Surrogate-model predictions

Calculations on Fd-3m ZrW2(110) on Pm-3m Cu3Au(110) with surrogate r2SCAN+rVV10 yield a work per unit area to separate the interface into two free surfaces of 4.61 J/m^2.

With surrogate r2SCAN+rVV10, we obtain for P-3m1 Ti2O(0001) on P-3m1 MgBr2(0001) (remark: this method failed a lab check: work of separation) a work per unit area to separate the interface into two free surfaces of 0.38 J/m^2.

With surrogate r2SCAN+rVV10, we obtain for P-6m2 TaN(11-20) on Cmcm ZrSi(001) a work per unit area to separate the interface into two free surfaces of 4.26 J/m^2.

With surrogate r2SCAN+rVV10, we obtain for Y(0001) in contact with S-terminated Ti₂SC(0001) (211 MAX structure) (remark: this method has passed no lab check, and failed one on pairs that react) a reversible work per unit area to separate the interface into two free surfaces of 3.51 J/m^2.

With surrogate r2SCAN+rVV10, we obtain for the Zr₅Al₃C(101̄0) (P6₃/mcm)/Mo₃Te₄(112̄0) (R3̄) interface a work per unit area to separate the interface into two free surfaces of 1.71 J/m^2.

With surrogate r2SCAN+rVV10, we obtain for the ScPt(110) (Pm3̄m)/GaBO₃(101̄1) (R3̄c) interface (remark: this method failed a lab check: work of separation) a work per unit area to separate the interface into two free surfaces of 1.85 J/m^2.

With surrogate r2SCAN+rVV10, we obtain for Co(0001) in contact with B-terminated W₂B(001) (CuAl2 structure) (remark: this method has passed no lab check, and failed one on pairs that react) a reversible work per unit area to separate the interface into two free surfaces of 4.65 J/m^2.

Calculations on Pm-3n V3Si(100) on P4132 Nb3Al2C(100) with surrogate r2SCAN+rVV10 yield a work per unit area to separate the interface into two free surfaces of 4.17 J/m^2.

With surrogate r2SCAN+rVV10, we obtain for the Hf₅Si₃(101̄1) (P6₃/mcm)/CuAl₂(101) (I4/mcm) interface a work per unit area to separate the interface into two free surfaces of 3.63 J/m^2.

With surrogate r2SCAN+rVV10, we obtain for Ni(111) on Li2O(110) (antifluorite structure) (remark: this method failed a lab check: a work of adhesion's change between two substrates) a reversible work per unit area to separate the interface into two free surfaces of 1.37 J/m^2.

With surrogate r2SCAN+rVV10, we obtain for the Rb₂TeCl₆(111) (Fm3̄m)/CaCd₂P₂(0001) (P3̄m1) interface a work per unit area to separate the interface into two free surfaces of 0.44 J/m^2.

With surrogate r2SCAN+rVV10, we obtain for the TlBr(110) (Pm3̄m)/BaMg₂As₂(0001) (P3̄m1) interface a work per unit area to separate the interface into two free surfaces of 0.66 J/m^2.

Calculations on the ScAlN₂(010) (Pmc2₁) [wurtzite (10-10)]/NdGaO₃(001) (Pnma) interface with surrogate r2SCAN+rVV10 yield a work per unit area to separate the interface into two free surfaces of 1.94 J/m^2.

Calculations on K(110) in contact with WSi₂(101) (molybdenum disilicide structure) with surrogate r2SCAN+rVV10 (remark: this method has passed no lab check, and failed one on pairs that react) yield a reversible work per unit area to separate the interface into two free surfaces of 1.29 J/m^2.

Calculations on the TiGa₃(112) (I4/mmm)/NbGa₃(112) (I4/mmm) interface with surrogate r2SCAN+rVV10 yield a work per unit area to separate the interface into two free surfaces of 3.17 J/m^2.

Calculations on Co(0001) in contact with V₂C(110) (ζ-Fe2N structure) with surrogate r2SCAN+rVV10 (remark: this method has passed no lab check, and failed one on pairs that react) yield a reversible work per unit area to separate the interface into two free surfaces of 4.15 J/m^2.